Predictions of a model fitted to DFT for materials that may not exist (not simulated directly):

Q: What does an ML model of a learned potential give for amorphous Si73Ti23La4 oxide?
A: The mass density is 2.58 g/cc.

Task: estimate the ML-r2SCAN and r2SCAN+rVV10 result for hexagonal In4O3C [P6_3mc, no. 186].
Answer: static relative permittivity 11.9

Q: What does ML-RPBE give for the (1 1 0) face of monoclinic ScGe2W6 [Cm, no. 8]?
A: The OH adsorption energy (RPBE) is -1.46 eV.

Task: estimate the ML-DFT-r2SCAN result for monoclinic RaIn2O4 [C2/c, no. 15].
Answer: optical permittivity ε_opt 4.10

Q: What does ML-r2SCAN+rVV10 give for glassy (SiO2)0.87(P2O5)0.087(GeO2)0.043 (remark: a learned potential made the glass)?
A: The energy of formation ΔE_f is -2.79 eV/atom.

Task: estimate the ML-r2SCAN with HSE06 band edges result for Lu on an O-terminated diamond(110) substrate (remark: this method failed a lab check).
Answer: n-type Schottky barrier height 3.59 eV

Task: estimate the ML-r2SCAN+rVV10 with HSE06 band edges result for GeF2(100) on Y3TaO7(110).
Answer: VBO (film relative to the substrate) 0.89 eV

Q: What does ML-r2SCAN+rVV10 with HSE06 band edges give for a ZrN(100) contact on La2Sn2O7(100) (remark: this method failed a lab check)?
A: The n-type Schottky barrier height is 0.33 eV.

Q: What does ML-DFT-PBEsol give for Hf4NH5 [R3m]?
A: The bulk modulus B_0 is 177 GPa.

Task: estimate the ML-DFT-r2SCAN result for crystalline Ti3Tc on amorphous Al2O3 (remark: a learned potential made the glass; this method failed a lab check).
Answer: effective workfunction Φ_eff 3.79 eV

Q: What does ML-r2SCAN+rVV10 give for glassy Te0.78Zr0.22O1.085N0.61 (remark: a learned potential made the glass)?
A: The energy of formation ΔE_f is -1.20 eV/atom.

Task: estimate the ML-DFT-HSE06 result for a S-on-Sr antisite defect (S(Sr)) in monoclinic Sr3As2S6 [C2/c, no. 15] (remark: further charges may be stable).
Answer: E(+1/0) - E_VBM 0.56 eV

Task: estimate the ML-DFT-HSE06 result for a F interstitial (F(i)) in rhombohedral Rb2LiAl3F12 [R-3m, no. 166] (remark: further charges may be stable).
Answer: E(+1/0) - E_VBM 1.32 eV

Q: What does ML-DFT-r2SCAN give for Sc2Ir9Zn [P4/mmm]?
A: The plasma frequency ω_p is 4.62 eV.

Task: estimate the ML-r2SCAN+rVV10 result for glassy 45.2HfO2·19La2O3·22.6ZrO2·13.1TiO2 (remark: a learned potential made the glass).
Answer: mass density 7.04 g/cc

Task: estimate the ML-DFT-r2SCAN result for tetragonal YRu [P4/nmm, no. 129].
Answer: E_f -0.22 eV/atom

Q: What does ML-DFT-r2SCAN give for monoclinic Mg8Au2Ga [C2/m, no. 12]?
A: The bulk modulus B_0 is 55 GPa.

Q: What does ML-DFT-r2SCAN give for W3Ni on top of amorphous SiO2 (remark: a learned potential made the glass)?
A: The unrelaxed work of separation is 1.46 J/m2.

Task: estimate the ML-DFT-r2SCAN result for the (10-14) face of rhombohedral KCoF6 [R-3, no. 148] (from the bulk band edges).
Answer: E_vac − E_VBM 9.21 eV

Task: estimate the ML-r2SCAN+rVV10 result for a film of Si(110) on hexagonal MoS2(0001), coincidence cell 2 (remark: this method failed a lab check).
Answer: work of separation per unit area 0.42 J/m2

Q: What does ML-DFT-r2SCAN give for LaC2 on an AlAs(110) substrate?
A: The interface energy per unit area is -0.11 J/m2.

Task: estimate the ML-RPBE result for the (10-10) face of hexagonal HfZr5 [P-62m, no. 189].
Answer: E_ad of H using RPBE -0.88 eV

Q: What does ML-r2SCAN+rVV10 give for the (1 0 3) face of orthorhombic BaBe2S3 [Immm, no. 71] (from the bulk band edges)?
A: The E_vac − E_VBM is 5.17 eV.

Q: What does ML-DFT-r2SCAN give for triclinic Cs6Be8O11 [P-1, no. 2]?
A: The hole effective mass is 11.7 m0.